Formula; Space group; Functional; Remark; Result
Cr (110) bonded to β-silicon nitride-structured Si3N4 (0001); -; ML-r2SCAN+rVV10; this method failed a lab check; Young contact angle θ_Y 92 °
Ag1 C1 Ir1 La2; P4/mmm; ML-r2SCAN meta-GGA; -; heat of formation with spin-orbit effects included -0.50 eV per atom
H11 N11 O3 V3; P-1; ML-r2SCAN+rVV10; -; estimated direct band gap 1.07 eV
Mg1 Mo1 O6 Zr1; P42nm; ML-r2SCAN shifted to the HSE06 gap; -; birefringence in the long-wavelength limit 0.059